# Output of a DFT surrogate for known or invented materials

## HfTa8Pt8AuAl9 (P31m)
ML-r²SCAN results
bulk modulus: 191 GPa

## CaPtAg (Cmcm)
ML-r²SCAN results
bulk modulus: 85 GPa

## La4AlZn2InIr4 (P4)
ML-r²SCAN results
bulk modulus: 96 GPa

## Ba2RaAu2O8 (R-3m)
ML-PBEsol results
bulk modulus: 74 GPa

## Nb10GeTe12 (I4/mmm)
ML-r²SCAN results
bulk modulus: 41 GPa

## TaAu4Al (Cmmm)
ML-r²SCAN results
bulk modulus: 172 GPa

## ZnCdFe2Sn2Sb4N2 (Cc)
ML-r²SCAN results
bulk modulus: 62 GPa

## Sc2HfZnN (C2/m)
ML-r²SCAN results
bulk modulus: 122 GPa

## MnGa3Mg4 (Immm)
ML-r²SCAN results
bulk modulus: 58 GPa

## MgZnIn2 (P4/mmm)
ML-r2SCAN+rVV10 results
bulk modulus: 54 GPa

## LaPd4Ge (Cmmm)
ML-r²SCAN results
bulk modulus: 136 GPa

## SrCa5Mg6 (Cmmm)
ML-r²SCAN results
bulk modulus: 25 GPa